Estimated by a model fitted to DFT

diamond cubic Si [Fd-3m], Se_Si-K_i complex by ML-HSE06 => binding energy with the Fermi level at mid-gap 0.2 eV
zinc-blende BAs, niobium replacing a boron atom next to interstitial iron by ML-HSE06 => binding energy of the pair in charge state 0 0.62 eV
monoclinic HfO2, Hf_O-Ti_Hf complex by surrogate HSE06 => binding energy (positive if they attract) (Hf_O(+1) + Ti_Hf(-1) → Hf_O–Ti_Hf(0)) 1.92 eV
zinc-blende GaAs, single Li interstitial directly beside Sn occupying one Ga site by estimated HSE06 => pair binding energy for a Fermi level at the conduction band's bottom -0.05 eV
wurtzite GaN, nearest-neighbour pair of substitutional Mn on the Ga site and S on the N sublattice by ML-predicted HSE06 => binding energy (positive if they attract) (Mn_Ga(-1) + S_N(+1) → Mn_Ga–S_N(0)) 0.85 eV
α-quartz SiO2, As substituting for Si in the first coordination shell of Li substituting for Si by ML-estimated HSE06 => complex binding energy for total charge +2 0.09 eV
bixbyite In2O3, nearest-neighbor pair of an O vacancy and Mo substituting for In by ML-HSE06 => energy lowering upon pairing, Mo_In(+2) + v_O(+2) → Mo_In–v_O(+4) -1.27 eV
monoclinic ZrO2, first-neighbour pair formed by Na at a site normally held by Zr and Ti on the Zr sublattice by surrogate HSE06 => binding energy, neutral complex from neutral partners 1.01 eV
h-BN [P63/mmc], F on N's site next to Mg on B's site by ML-estimated HSE06 => complex binding energy with E_F at mid-gap 4.76 eV
hafnon (HfSiO4), Ge substituting for Hf adjacent to the Si-on-Hf substitution by ML-HSE06 => complex binding energy with E_F at the valence band's top 0.03 eV
hexagonal GeO2, Fe atom at an interstitial site next to a H atom at an interstitial site by ML-estimated HSE06 => binding energy (attraction positive) for Fe_i(0) + H_i(-1) → Fe_i–H_i(-1) 0.6 eV
θ-Al2O3, complex of boron in place of one aluminum atom and strontium in place of one aluminum atom by ML-predicted HSE06 => association energy for B_Al(0) + Sr_Al(-1) → B_Al–Sr_Al(-1) 0.61 eV
wurtzite AlN, complex of a single H interstitial and a single Sn atom replacing Al at nearest-neighbour separation by estimated HSE06 => binding energy associated with Sn_Al(-1) + H_i(-1) → Sn_Al–H_i(-2) -0.09 eV
4H-SiC, substitutional Be on the C sublattice paired with N in place of one C atom by surrogate HSE06 => binding energy (positive if they attract) (Be_C(0) + N_C(+1) → Be_C–N_C(+1)) 0.46 eV
zinc-blende GaP, Nb_Ga-Cu_i pair by ML-estimated HSE06 => complex binding energy for total charge -1 0.65 eV
β-Ga2O3, Ag-on-Ga substitution adjacent to a single Cl atom replacing O by ML-predicted HSE06 => Fermi-level-dependent binding energy at the host's own trapped hole's level 0.3 eV